Surrogate-model predictions for real and hypothetical materials (not first-principles results):

Crystal, Space group, Theory, Predicted E_gap [eV]
Sr₄NiGe₃Te₄O₂₄, #149, ML-HSE06, 3.70
Zn5CN2, I-4m2, ML-HSE06, 0.07
ordered VTe₀.₀₆₂₅Se₀.₉₃₇₅, #164, ML-DD-RSH-CAM with spin-orbit coupling, 1.98
Cd2SrWS6, Fm-3m, ML-HSE06, 0.53